Note: every value here is a machine-learned estimate of the named method's result; none was calculated or measured. Some random noise has been added.

The estimated HSE06 number for the binding energy for neutral defects (positive if bound) of a substitutional B impurity at the Zn site neighboring F in an interstitial position in zinc-blende ZnS is 3.61 eV.
The binding energy Eb for neutral defects (positive if bound) for Ti_Al-W_Al in aluminum nitride (AlN), according to estimated HSE06, is 0.35 eV.
Estimated HSE06 | the Ta_Si-Pt_i complex in Si-I | binding energy (positive if they attract) (between neutral defects) | about 3.09 eV
For reference, the estimated HSE06 E_b for neutral pair from neutral constituents (energy cost of separating the pair) for Fe on Ge's site next to interstitial H in diamond-cubic Ge (Fd-3m) is 1.9 eV.
The predicted relaxed work of separation for the iron (110)/BaO-ended cubic perovskite-type barium titanate (001) junction incorporating 3.2 atoms/nm² of B (remark: not checked against measurements), using estimated r²SCAN, is 1.3 J/m^2.
The estimated HSE06 number for the E_bind for neutral defects (isolated defects minus complex) of a niobium–arsenic defect pair (Nbᵢ–As_N) in hexagonal BN is about 1.0 eV.
System: ruthenium at the lanthanum position adjacent to an interstitial nickel atom in hexagonal lanthanum sesquioxide (P-3m1, #164); functional: estimated HSE06; binding energy of the complex for neutral pair from neutral constituents (isolated defects minus complex): 2.2 eV.
With the estimated HSE06 functional, the binding energy E_b for neutral pair from neutral constituents (isolated defects minus complex) for the Ru_Zn–Nb_i center in B4 ZnO works out to 3.8 eV.
The entry for F on Si's site next to S on Si's site in diamond cubic Si (Fd-3m) records the estimated HSE06 Eb (neutral defects, positive if bound) as 2.4 eV.
With estimated r2SCAN+rVV10, the relaxed work of separation for the silver (111)/C-ended tungsten carbide-type tungsten carbide (0001) junction incorporating P at a coverage of 1 ML (remark: this method has passed no lab check, and failed one on pairs that react) is 0.9 J/m^2.
The estimated r2SCAN+rVV10 value of the relaxed work of separation (cost per unit area of detaching the film, with the impurity on the more favourable face) for C49-type hafnium disilicide (111) covered first with H at an areal density of 6.1 nm^-2 and then with aluminum (111) (remark: this method has passed no lab check, and failed one on pairs that react) is about 1.2 J/m^2.
The separation energy per unit area (after relaxation, impurity kept on the side that minimizes the energy) for bismuth (0001)/anti-rutile-type dititanium nitride (111) with S at 12.5 atoms per nm² between film and substrate (remark: not checked against measurements), according to estimated r²SCAN, is 0.0 J/m^2.
Note that the estimated r²SCAN film-substrate work of separation (including relaxation, with the impurity remaining on the surface where it is more stable) for wurtzite-type gallium nitride (10-10) covered first with B at 0.38 monolayer coverage and then with CuZn (110) (remark: not checked against measurements) is 2.3 J/m^2.
The estimated r2SCAN+rVV10 value of the relaxed separation work for the copper (111)-on-Co2Si-type dinickel silicide (210) interface carrying F at 0.36 monolayer coverage (remark: this method has passed no lab check, and failed one on pairs that react) is 1.4 J/m^2.
For an interface between YRh5 and germanium (111) containing the Co_i defect (remark: an idealized interface), the segregation energy (energy change on moving the dopant from inside the semiconductor to its most stable interface site) expected from estimated r²SCAN is -2.2 eV.
For the binding energy for neutral defects (energy cost of separating the pair) of Mg on B's site next to interstitial Al in cubic BAs (F-43m), estimated HSE06 yields about 2.4 eV.
For Cu on Zr's site next to P on Zr's site in HfZrO4 (Pc, an ordered alloy), estimated HSE06 gives the binding energy (energy cost of separating the pair) for neutral pair from neutral constituents as 3.5 eV.
The estimated HSE06 binding energy (neutral defects, energy released on pairing) for a Mn–Nb defect pair (Mn_i–Nb_Cu) in cubic Cu2O (Pn-3m) is 2.1 eV.
